B1 Cs1 Mg1 O3 in P213
functional: ML-r2SCAN
static k value: 6.7

Ga2 In1 O6 Sb1 in Cm
functional: ML-r2SCAN
static k value: 14.0

C24H24CoN6O4 in P-1
functional: ML-r2SCAN
static k value: 4.10

P4 Si1 Sn1 Zn2 in I-4
functional: ML-r2SCANh
static k value: 11.4

thallium uranium selenide (Tl4USe4) in P42/n
functional: ML-r2SCAN
static k value: 25.9

Br1 Ho3 O4 in Cmcm
functional: ML-r2SCAN
static k value: 12.0

yttrium tantalum oxide (Y3TaO7) in P-1
functional: ML-r2SCAN
static k value: 29.1

Dy2 Mg1 O6 Sb1 in P21/c
functional: ML-HSE06
static k value: 20.1

Fe6 O8 Te1 in Fm-3m
functional: ML-r2SCAN+U, with HSE06's ε∞
static k value: 18.7

Cu1 Lu1 Se9 Sn7 Te7 in P21
functional: ML-r2SCAN and r2SCAN+rVV10
static k value: 13.4

hafnium osmium oxide (Hf15OsO32) in P1
functional: ML-r2SCAN
static k value: 18.9

Sr4CuZnW2O12 in P4/m
functional: ML-r2SCAN and HSE06
static k value: 28.6

N1 Rh1 Te1 in P213
functional: ML-r2SCAN
static k value: 23.4

Ca3 Cd3 Co2 Nb4 O18 in P21/c
functional: ML-r2SCAN+U and HSE06
static k value: 35.9

silver gallium mercury fluoride (AgGaHgF6) in C2/c
functional: ML-r2SCAN+U and HSE06
static k value: 7.4

Fe1 Ge2 La6 S14 in P3
functional: ML-r2SCAN+rVV10, with HSE06's ε∞
static k value: 16.4